ML estimates for materials that may not exist (not first-principles results):

formula, theory, remark, electron barrier [eV]
Cr2AlC (0001) contact to Mg4Nb2O9 (0001), ML-r2SCAN+rVV10 with HSE06 band edges, this method failed a lab check, 1.1
P63/mmc Ta2AlC(0001) on I-42d MgSnP2(110), ML-r2SCAN+rVV10 with HSE06 band edges, this method failed a lab check, 0.7
Gd2BiO2 (001) contact to CaGa2As2 (11-20), ML-r2SCAN+rVV10 with HSE06 band edges, this method failed a lab check; 4f levels left out, 0.8
Mg (0001) contact to MgF2 (110), ML-r2SCAN+rVV10 with HSE06 band edges, this method failed a lab check, 2.0
ZrSi (010) contact to TaRuSb (110), ML-r2SCAN+rVV10 with HSE06 band edges, this method failed a lab check, 0.6
"LaMg3 (100) contact to AgIn5Se8 (001), coincidence cell 2", ML-r2SCAN+rVV10 with HSE06 band edges, this method failed a lab check, 0.4
ZrTe5 (021) contact to BeS (100), ML-r2SCAN+rVV10 with HSE06 band edges, this method failed a lab check, 2.4
ZrSi (001) contact to ferroelectric orthorhombic ZrO2 (110), ML-r2SCAN+rVV10 with HSE06 band edges, this method failed a lab check, 1.4
Pm-3m TmAu(110) on F-43m CdS(110), ML-r2SCAN+rVV10 with HSE06 band edges, this method failed a lab check; 4f levels left out, -0.1
Cmcm NbB(001) on I-42m Cu2CdSnTe4(101), ML-r2SCAN+rVV10 with HSE06 band edges, this method failed a lab check, 0.2
MgAg (100) contact to tetragonal GeO2 (100), ML-r2SCAN+rVV10 with HSE06 band edges, this method failed a lab check, -0.2
P21/m HfTe3(001) on P63/mmc WS2(0001), ML-r2SCAN+rVV10 with HSE06 band edges, this method failed a lab check, 1.1
ZrTe2 (0001) contact to HfS2 (0001), ML-r2SCAN+rVV10 with HSE06 band edges, this method failed a lab check, 0.4
Pd3B (010) contact to BiTaO4 (010), ML-r2SCAN+rVV10 with HSE06 band edges, this method failed a lab check, 1.9
ScPt (110) contact to AlN (11-20), ML-r2SCAN+rVV10 with HSE06 band edges, this method failed a lab check, 2.7
"I41/amd MoB(001) on Fm-3m CdF2(111), fit 2", ML-r2SCAN+rVV10 with HSE06 band edges, this method failed a lab check, 0.4
TiN (100) contact to SrBi2Ta2O9 (100), ML-r2SCAN+rVV10 with HSE06 band edges, this method failed a lab check, 0.6
NbSe2 (0001) contact to Cu2CdSnTe4 (101), ML-r2SCAN+rVV10 with HSE06 band edges, this method failed a lab check, 0.3
TiAlN2 (001) [rock salt (100)] contact to AlAs (110), ML-r2SCAN+rVV10 with HSE06 band edges, this method failed a lab check, 0.9
I4/mcm Mo5Si3(110) on I4/mmm Th2N2Te(103), ML-r2SCAN+rVV10 with HSE06 band edges, this method failed a lab check, 0.9
Cs (111) contact to LaFeO3 (110), ML-r2SCAN+rVV10 with HSE06 band edges, this method failed a lab check, 0.9
P4/mbm Nb3B2(110) on F-43m ZnS(110), ML-r2SCAN+rVV10 with HSE06 band edges, this method failed a lab check, 1.0
Fm-3m Cu(111) on Fm-3m Rb2S(111), ML-r2SCAN+rVV10 with HSE06 band edges, this method failed a lab check, 2.1
In (101) contact to InNbO4 (010), ML-r2SCAN+rVV10 with HSE06 band edges, this method failed a lab check, 1.2
"MnPt (001) contact to Ge (111), coincidence cell 4", ML-r2SCAN+rVV10 with HSE06 band edges, this method failed a lab check, 0.6
Pm-3m ScPd3(110) on P42/mnm ZnF2(100), ML-r2SCAN+rVV10 with HSE06 band edges, this method failed a lab check, 1.1
TaMoN (001) contact to Tl2BeF4 (001), ML-r2SCAN+rVV10 with HSE06 band edges, this method failed a lab check, 0.9
V2AlC (10-10) contact to KZnF3 (100), ML-r2SCAN+rVV10 with HSE06 band edges, this method failed a lab check, 1.8
Fm-3m Pt(110) on I4/mmm BaO2(001), ML-r2SCAN+rVV10 with HSE06 band edges, this method failed a lab check, 2.4
R3m NiS(11-20) on P-4m2 InGaP2(100) [zincblende (110)], ML-r2SCAN+rVV10 with HSE06 band edges, this method failed a lab check, 1.0
CuAu3 (100) contact to Bi2Se3O10 (100), ML-r2SCAN+rVV10 with HSE06 band edges, this method failed a lab check, 1.3
Hf2Si (101) contact to BiInO3 (010), ML-r2SCAN+rVV10 with HSE06 band edges, this method failed a lab check, 1.5